Machine-learning estimates, not calculations

Crystal	Functional	Remark	W_sep [J/m^2]
Cr3C (011) (Pnma) deposited on HfMo2 (100) (Fd-3m)	ML-predicted r2SCAN+rVV10	-	5.1
scandium monogermanide (001) (Cmcm) deposited on copper (100) (Fm-3m)	ML-predicted r2SCAN+rVV10	-	2.5
Ti5Al2C3 (0001) (R-3m) deposited on platinum tetrafluoride (010) (Fdd2)	ML-predicted r2SCAN+rVV10	this method failed a lab check: work of separation	7.1
CaTi2O4 (021) (Cmcm) deposited on TaNi2 (001) (I4/mmm)	ML-predicted r2SCAN+rVV10	-	3.2
Ta3B2 (110) (P4/mbm) deposited on BaMg2Bi2 (0001) (P-3m1)	ML-predicted r2SCAN+rVV10	this method failed a lab check: work of separation	1.9
gold (110) (Fm-3m) deposited on sodium (110) (Im-3m)	ML-predicted r2SCAN+rVV10	-	1.9
lithium selenide (110) (Fm-3m) deposited on arsenic triselenide (010) (P2_1/c)	ML-predicted r2SCAN+rVV10	-	0.4
zirconium diboride (10-11) (P6/mmm) deposited on Ta4AlC3 (0001) (P6_3/mmc)	ML-predicted r2SCAN+rVV10	-	4.3
Im-3m Nb(111) on I41/amd Sn(100)	ML-predicted r2SCAN+rVV10	-	3
Fm-3m NdTe(100) on Fm-3m HfB12(100)	ML-predicted r2SCAN+rVV10	-	2
rhenium (10-11) (P6_3/mmc) deposited on gallium phosphate (10-10) (P3_121)	ML-predicted r2SCAN+rVV10	this method failed a lab check: work of separation	1.4
strontium metasilicate (11-1) (C2/c) deposited on gallium germanium telluride (0001) (R-3m)	ML-predicted r2SCAN+rVV10	-	0.3
niobium gallium carbide (10-10) (P6_3/mmc) deposited on ZrRu (110) (Pm-3m)	ML-predicted r2SCAN+rVV10	-	3.3
Fm-3m BaSe(100) on Fm-3m MgO(100)	ML-predicted r2SCAN+rVV10	-	0.4
LaNi2 (100) (Fd-3m) deposited on lanthanum nitride (100) (Fm-3m)	ML-predicted r2SCAN+rVV10	this method failed a lab check: work of separation	2
yttrium phosphide (100) (Fm-3m) deposited on Mn2Au (001) (I4/mmm)	ML-predicted r2SCAN+rVV10	-	1.9